Learned estimates of DFT results for possibly hypothetical materials (not calculations)

* Na2CaThSe4 (space group P-6c2): ML-HSE06 estimated band gap 2.83 eV
* K<sub>2</sub>LaLuO<sub>4</sub> (space group P-3m1, #164): ML-HSE06 estimated band gap 5.16 eV
* Ce<sub>7</sub>Cu<sub>2</sub>O<sub>16</sub> (space group Fddd, #70): ML-HSE06 estimated band gap 2.84 eV
* Ga<sub>6</sub>AsP<sub>5</sub> (space group Cm, #8): ML-DD-r2SCANH with spin-orbit coupling estimated band gap 2.16 eV
* CoMnF4 (space group P21/c): ML-HSE06 estimated band gap 4.66 eV
* LiNbO<sub>3</sub> (space group C2/m, #12): ML-HSE06 estimated band gap 5.06 eV
* Sn<sub>3</sub>HgPd<sub>4</sub>S<sub>11</sub> (space group P-4m2, #115): ML-HSE06 estimated band gap 1.40 eV
* AgTi<sub>4</sub>Se<sub>8</sub> (space group R-3m, #166): ML-HSE06 estimated band gap 0.00 eV
* PtTiS<sub>4</sub> (space group P-1, #2): ML-HSE06 estimated band gap 1.14 eV
* C<sub>6</sub>S<sub>4</sub>I<sub>4</sub> (space group P-1, #2): ML-DD-r2SCANH with spin-orbit coupling estimated band gap 2.75 eV
* RbAl2SiAs (space group P63mc): ML-HSE06 estimated band gap 0.72 eV
* CdZn<sub>2</sub>Te<sub>2</sub>S (space group Cmc2<sub>1</sub>, #36): ML-HSE06 estimated band gap 2.18 eV
* C<sub>12</sub>H<sub>4</sub>F<sub>4</sub>I<sub>2</sub>N<sub>2</sub> (space group P-1, #2): ML-DD-RSH-CAM with spin-orbit coupling estimated band gap 5.05 eV
* HfSbS<sub>3</sub> (space group Pnma, #62): ML-HSE06 estimated band gap 0.29 eV
* ordered Rb<sub>0.5</sub>K<sub>0.5</sub>TlI<sub>2</sub> (space group P2/m, #10): ML-HSE06 estimated band gap 3.69 eV
* CdCrTiSe3O (space group P41): ML-HSE06+D3 estimated band gap 1.03 eV
* ordered ZnTe<sub>0.375</sub>Se<sub>0.125</sub>S<sub>0.5</sub> (space group R3m, #160): ML-HSE06+D3 estimated band gap 1.42 eV
* Rb<sub>3</sub>AlSb<sub>2</sub> (space group Ibam, #72): ML-HSE06 estimated band gap 1.26 eV
* C<sub>16</sub>H<sub>15</sub>NO<sub>2</sub>S (space group P-1, #2): ML-HSE06 estimated band gap 3.70 eV
* V<sub>3</sub>Cd<sub>3</sub>N (space group Fd-3m, #227): ML-HSE06 estimated band gap 0.00 eV
* Ni<sub>6</sub>Sc<sub>2</sub>O<sub>8</sub>(O<sub>2</sub>) (space group I4/m, #87): ML-GW (G0W0 from r2SCAN) estimated band gap 0.66 eV
* LiNa<sub>2</sub>VBr<sub>6</sub> (space group C2/m, #12): ML-HSE06 estimated band gap 2.62 eV
* C<sub>14</sub>H<sub>12</sub>CdP<sub>4</sub>OS<sub>2</sub> (space group C2/c, #15): ML-HSE06 estimated band gap 3.57 eV
* Zn<sub>2</sub>MnSiO<sub>6</sub> (space group P2<sub>1</sub>, #4): ML-HSE06 estimated band gap 3.03 eV